Surrogate-model predictions for materials that may not exist (not simulated directly):

1. Mg2Ag2Ir intermetallic (C2/c), (001) surface: ML-r²SCAN work function 3.99 eV
2. LiBa3Mg intermetallic (Pmc21), (100) surface: ML-r²SCAN work function 2.44 eV
3. YMgAl intermetallic (P-62m), (10-10) surface: ML-r²SCAN work function 3.35 eV
4. TeAs3(131) surface (C2/m): ML-r²SCAN work function 4.61 eV
5. Nd2PdSi3 (neodymium palladium silicide) (P6/mmm), (10-12) surface: ML-r²SCAN work function 3.58 eV
6. Ga3As2C10(113) surface (Fmmm): ML-r²SCAN work function 4.36 eV
7. La2RhCaAs2 (lanthanum rhodium calcium arsenide) (Pmmn), (010) surface: ML-r²SCAN work function 2.58 eV
8. Nd5AsSe5(010) surface (C2/m): ML-r2SCAN+rVV10 work function 3.11 eV